| Compound | Method | Remark | Interface separation energy [J/m²] |
|---|---|---|---|
| interface between Mo (110) and Si-terminated CoSi (111) | ML-r2SCAN+rVV10 | this method failed a lab check | 4.54 |
| interface between Ti (0001) and B-terminated Mo₂B (001) | ML-r2SCAN+rVV10 | this method failed a lab check | 5.51 |
| Ir(001) on Ru-ended RuSi(111) (caesium chloride structure) | ML-r2SCAN+rVV10 | this method failed a lab check | 4.73 |
| interface between Os (0001) and BaF₂ (110) | ML-r2SCAN+rVV10 | this method failed a lab check | 0.46 |
| interface between CoAl (110) and LaAlO₃ (112̄0) | ML-r2SCAN+rVV10 | this method failed a lab check | 1.40 |
| Ag(111) on LaOCl(001) (matlockite structure) | ML-r2SCAN+rVV10 | this method failed a lab check | 0.40 |
| interface between Cu₃Au (111) and TiAl-terminated Ti₃AlC (001) | ML-r2SCAN+rVV10 | this method failed a lab check | 3.05 |
| Bi(0001) on VSi2(11−21) (C40 structure) | ML-r2SCAN+rVV10 | this method failed a lab check | 0.92 |
| Co(0001) on Ti2N(101) (anti-rutile structure) | ML-r2SCAN+rVV10 | this method failed a lab check | 3.40 |
| interface between Co (0001) and CoSi (001) | ML-r2SCAN+rVV10 | this method failed a lab check | 3.87 |
| Co(0001) on V-ended V2AlC(0001) (211 MAX structure) | ML-r2SCAN+rVV10 | this method failed a lab check | 5.28 |
| interface between Pt (001) and Ti-terminated Ti₂AlN (0001) | ML-r2SCAN+rVV10 | this method failed a lab check | 6.51 |
| interface between Sr (111) and CaMoO₄ (112) | ML-r2SCAN+rVV10 | this method failed a lab check | 1.54 |
| interface between NiAl (110) and Sr-terminated SrVO₃ (001) | ML-r2SCAN+rVV10 | this method failed a lab check | 1.11 |
| interface between Ru (0001) and SrO-terminated SrTiO₃ (001) | ML-r2SCAN+rVV10 | this method failed a lab check | 0.88 |
| interface between Pb (111) and CeO₂ (110) | ML-r2SCAN+rVV10 | this method failed a lab check | 0.86 |
| Sb(0001) on TaB(111) (CrB structure) | ML-r2SCAN+rVV10 | this method failed a lab check | 1.38 |
| Tl(0001) on Ga2O3(01−12) (corundum structure) | ML-r2SCAN+rVV10 | this method failed a lab check | 0.76 |
| interface between Li (110) and LaScO₃ (100) | ML-r2SCAN+rVV10 | this method failed a lab check | 1.22 |
| interface between Cu₃Au (111) and LaScO₃ (001) | ML-r2SCAN+rVV10 | this method failed a lab check | 1.13 |
| interface between La (111) and Ta₂Si (101) | ML-r2SCAN+rVV10 | this method failed a lab check | 3.02 |
| interface between Rh (111) and CeO₂ (111) | ML-r2SCAN+rVV10 | this method failed a lab check | 1.79 |
| interface between NiAl (110) and MoN-terminated MoN (112̄0) | ML-r2SCAN+rVV10 | this method failed a lab check | 3.05 |